Rough figures, taken from calculations and perturbed at random

When the Si vacancy immediately neighbouring a vacant Si site in 3C-SiC is calculated with approximate HSE06 (remark: v_Si–v_Si(-2) can rearrange into a lower defect; v_Si can rearrange into a lower defect), the fixed-charge binding energy for v_Si(-1) + v_Si(-1) → v_Si–v_Si(-2) is -0.82 eV.

We ran approximate HSE06 on F on O's site next to Sn on Hf's site in monoclinic HfO2 (P21/c) and found that its +1/-1 charge-state transition energy above the VBM is 4 eV.

We ran approximate HSE06 on C on N's site next to Li on Ga's site in hexagonal GaN (remark: C_N–Li_Ga(+3) can rearrange into a lower defect; C_N–Li_Ga can rearrange into a lower defect) and found that its ε(+3/+1) referenced to the valence band edge is 1.43 eV.